Surrogate-model predictions

| formula | functional | remark | interface separation energy [J m⁻²] |
|---|---|---|---|
| P63/mmc AuSn(0001) on P42/mnm GeO2(100) | surrogate r2SCAN+rVV10 | this method failed a lab check: work of separation | 0.5 |
| orthorhombic Ru₄Si₃(001)/tetragonal TiAl(110) interface | surrogate r2SCAN+rVV10 | - | 4 |
| Pnma IrGe(001) on P21/c Pd7Se2(001) | surrogate r2SCAN+rVV10 | - | 2.8 |
| cubic ScAl₃(100)/cubic BaZrO₃(100) interface | surrogate r2SCAN+rVV10 | this method failed a lab check: work of separation | 2 |
| D03 Fe₃Si(111)/L12 ScRh₃(111) interface | surrogate r2SCAN+rVV10 | - | 4.1 |
| rutile IrO₂(110)/monoclinic SrGeO₃(10-1) interface | surrogate r2SCAN+rVV10 | this method failed a lab check: work of separation | 1.3 |
| trigonal La₂O₂S(0001)/trigonal SrZn₂As₂(0001) interface | surrogate r2SCAN+rVV10 | - | 1.7 |
| orthorhombic YGe₃(021)/rhombohedral CaPdF₆(11-20) interface | surrogate r2SCAN+rVV10 | this method failed a lab check: work of separation | 2.8 |
| cubic LaPb₃(111)/hexagonal Hf₂S(0001) interface | surrogate r2SCAN+rVV10 | - | 2.8 |
| P63/mmc SrCuAs(10-10) on Ima2 Ba2In2O5(100) | surrogate r2SCAN+rVV10 | - | 1.7 |
| tetragonal BaSrTi₂O₆(110) [perovskite (100)]/PbFCl-type LaSF(001) interface | surrogate r2SCAN+rVV10 | - | 1.1 |
| rhombohedral TlBiTe₂(10-14)/cubic CdTe(100) interface | surrogate r2SCAN+rVV10 | - | 0.6 |
| β-Mo₂N(001)/cubic SrF₂(110) interface | surrogate r2SCAN+rVV10 | this method failed a lab check: work of separation | 0.8 |
| CsCl-type YbPd(110)/tetragonal Tb₂O₂Te(101) interface | surrogate r2SCAN+rVV10 | this method failed a lab check: work of separation | 1.4 |
| WC-type MoP(10-11)/tetragonal LuVO₄(100) interface | surrogate r2SCAN+rVV10 | this method failed a lab check: work of separation | 1.1 |
| hexagonal Dy(10-11)/tetragonal Mn₂Au(001) interface | surrogate r2SCAN+rVV10 | - | 3 |